Surrogate-model predictions

Task: estimate the ML-r²SCAN+rVV10 result for hexagonal Pm(0001) covered by NaCl-type InTe(100).
Answer: interfacial work of separation 2.1 J m⁻²

Task: estimate the ML-r²SCAN+rVV10 result for tetragonal Cu₂ZnGeSe₄(101) covered by body-centered cubic Mo(110) (remark: this method failed a lab check: work of separation).
Answer: interfacial work of separation 2.83 J m⁻²

Task: estimate the ML-r²SCAN+rVV10 result for trigonal SnS₂(0001) covered by hexagonal Ti₃Se₄(10-10) (remark: this method failed a lab check: work of separation).
Answer: interfacial work of separation 1.15 J m⁻²

Q: What does ML-r²SCAN+rVV10 give for cubic GaSb(111)A covered by tetragonal BaSe₃(100)?
A: The interfacial work of separation is 1.29 J m⁻².

Task: estimate the ML-r²SCAN+rVV10 result for hexagonal TaB₂(0001) covered by orthorhombic NiSi(011).
Answer: interfacial work of separation 4.65 J m⁻²

Task: estimate the ML-r²SCAN+rVV10 result for orthorhombic Pd₂B(110) covered by rhombohedral Ni₃C(10-14).
Answer: interfacial work of separation 3.62 J m⁻²

Q: What does ML-r²SCAN+rVV10 give for orthorhombic Ca₂Ge(001) covered by trigonal Ag₂F(01-11) (remark: this method failed a lab check: work of separation)?
A: The interfacial work of separation is 2.53 J m⁻².

Q: What does ML-r²SCAN+rVV10 give for tetragonal Ga₂AsP(100) [zincblende (110)] covered by rhombohedral AgInO₂(01-12)?
A: The interfacial work of separation is 0.89 J m⁻².

Task: estimate the ML-r²SCAN+rVV10 result for orthorhombic P(010) covered by tetragonal Si₃Ge(112) [diamond structure (110)].
Answer: interfacial work of separation 0.64 J m⁻²

Task: estimate the ML-r²SCAN+rVV10 result for tetragonal AlGaAs₂(100) [zincblende (110)] covered by tetragonal Pt₂Si(100) (remark: this method failed a lab check: work of separation).
Answer: interfacial work of separation 1.96 J m⁻²

Task: estimate the ML-r²SCAN+rVV10 result for hexagonal Re(10-10) covered by L12 ScRh₃(110).
Answer: interfacial work of separation 4.8 J m⁻²

Task: estimate the ML-r²SCAN+rVV10 result for Pm-3m LuMg(100) on Ibam SiSe2(010) (remark: this method failed a lab check: work of separation).
Answer: interfacial work of separation 2.79 J m⁻²

Q: What does ML-r²SCAN+rVV10 give for Im-3m Na(110) on Pnma Ir3Si4(100)?
A: The interfacial work of separation is 1.49 J m⁻².

Q: What does ML-r²SCAN+rVV10 give for I41md TaAs(101) on P4/mmm NbIr(100)?
A: The interfacial work of separation is 3.91 J m⁻².

Task: estimate the ML-r²SCAN+rVV10 result for hexagonal WN(0001) covered by tetragonal TiH₂(101).
Answer: interfacial work of separation 4.19 J m⁻²

Task: estimate the ML-r²SCAN+rVV10 result for tetragonal Mo₅Si₃(110) covered by δ-TaNi₃(100).
Answer: interfacial work of separation 4.46 J m⁻²

Q: What does ML-r²SCAN+rVV10 give for B3 AlSb(110) covered by monoclinic ZrSe₃(001)?
A: The interfacial work of separation is 0.26 J m⁻².

Task: estimate the ML-r²SCAN+rVV10 result for Pm-3m MgAu(111) on C2/m Gd3BiO3(20-1) (remark: this method failed a lab check: work of separation).
Answer: interfacial work of separation 1.76 J m⁻²

Q: What does ML-r²SCAN+rVV10 give for tetragonal Cu₂CdSiTe₄(001) covered by hexagonal VP(10-10) (remark: this method failed a lab check: work of separation)?
A: The interfacial work of separation is 0.75 J m⁻².

Q: What does ML-r²SCAN+rVV10 give for Cmcm BaPd(010) on F-43m BeSe(100) (remark: this method failed a lab check: work of separation)?
A: The interfacial work of separation is 1.3 J m⁻².

Task: estimate the ML-r²SCAN+rVV10 result for P-3m1 Ho2O2Se(0001) on F-43m AlP(111)B.
Answer: interfacial work of separation 1.14 J m⁻²

Task: estimate the ML-r²SCAN+rVV10 result for tetragonal Th₂N₂Te(102) covered by trigonal La₂O₂Se(01-11).
Answer: interfacial work of separation 0.78 J m⁻²

Task: estimate the ML-r²SCAN+rVV10 result for Fm-3m CaF2(111) on Pnma SrCO3(100).
Answer: interfacial work of separation 0.54 J m⁻²

Q: What does ML-r²SCAN+rVV10 give for hexagonal NbB₂(10-11) covered by monoclinic Ni₃Sn₄(001)?
A: The interfacial work of separation is 2.17 J m⁻².

Task: estimate the ML-r²SCAN+rVV10 result for tetragonal BaCu₂O₂(100) covered by cubic Ir(100) (remark: this method failed a lab check: work of separation).
Answer: interfacial work of separation 1.98 J m⁻²

Task: estimate the ML-r²SCAN+rVV10 result for Fm-3m YSe(100) on I4/mcm W2B(211).
Answer: interfacial work of separation 2.28 J m⁻²

Task: estimate the ML-r²SCAN+rVV10 result for diamond-structured C(001) with a Sn(100) overlayer (remark: this method failed its lab check).
Answer: interfacial work of separation 1.9 J m⁻²

Task: estimate the ML-r²SCAN+rVV10 result for orthorhombic Ca₃SiO(100) covered by cubic InSb(100).
Answer: interfacial work of separation 1.25 J m⁻²

Task: estimate the ML-r²SCAN+rVV10 result for t-HfO₂(001) covered by cubic Cu₃TaS₄(100).
Answer: interfacial work of separation 0.66 J m⁻²

Q: What does ML-r²SCAN+rVV10 give for Pm-3n Mo3Ga(110) on I4/mmm NbGa3(101)?
A: The interfacial work of separation is 4.54 J m⁻².

Task: estimate the ML-r²SCAN+rVV10 result for Pm-3m BaSnO3(100) on R-3m KHoS2(0001).
Answer: interfacial work of separation 0.66 J m⁻²

Q: What does ML-r²SCAN+rVV10 give for rhombohedral RbTmO₂(10-14) covered by trigonal Nd₂O₂S(0001)?
A: The interfacial work of separation is 1.05 J m⁻².